Calculated results with some random noise added

1. 3C-SiC, complex of a boron atom occupying a carbon site and a vacancy on the silicon site: approximate HSE06 (remark: B_C–v_Si(-1) can rearrange into a lower defect; v_Si can rearrange into a lower defect) stabilization energy of the pair in B_C(-1) + v_Si(0) → B_C–v_Si(-1) 0.94 eV